ML-DFT-r2SCAN gives amorphous Zr$_{67}$Co$_{21}$Si$_{12}$ alloy (at.%) (remark: a learned potential made the glass) a ρ of 6.69 g/cm^3.

ML-r²SCAN+rVV10 predicts that amorphous Pb38Y34Al28 oxynitride with 50% N (remark: a learned potential made the glass) has a ρ of 5.99 g/cm^3.

ML-r²SCAN+rVV10 predicts that a-Ta$_8$As$_{39}$Se$_{53}$ (at.%) (remark: a learned potential made the glass) has a ρ of 4.78 g/cm^3.

ML-DFT-r2SCAN predicts that amorphous Hf$_{58}$Zr$_{27}$Fe$_{15}$ alloy (at.%) (remark: a learned potential made the glass) has a ρ of 11.25 g/cm^3.